Estimates, from a fitted model

# ML-estimated band gap energy [eV]; ML-estimated formation enthalpy [eV per atom]; ML-estimated bulk modulus [GPa]; ML-estimated volume per atom [Å³ per atom]; ML-estimated melting point [K]
KSbAs2S6 (No. 4): 2.12 -0.44 17.9 25.3 710
LuTeBr: 2.29 -1.72 24.7 33.0 1500
Ti2YbNaS6: 0.93 -1.64 54 20.3 1300
AgAlBa2S4: 2.94 -1.72 47.5 25.6 1500
AgSc3S5: 2.07 -1.81 80 20.7 1800
AgGaGe0.9Sn0.1S4: 2.82 -0.60 41.2 22.2 1100
Gd3WI3O6: 2.64 -2.74 61 19.94 1700
InAs0.95N0.05 (No. 216): 0.35 -0.25 61 27.2 1100